Estimated by a model fitted to DFT

Formula, System, Theory, Result
"hafnon, HfSiO4", single P atom replacing Hf paired with Zn substituting for Si at nearest-neighbour distance, surrogate HSE06, reaction energy gain for P_Hf(+1) + Zn_Si(0) → P_Hf–Zn_Si(+1) 1.09 eV
monoclinic HfO2, complex of As occupying one O site and one In atom in place of a host Hf atom at nearest-neighbour separation, estimated HSE06, binding energy associated with As_O(+5) + In_Hf(-1) → As_O–In_Hf(+4) 1.89 eV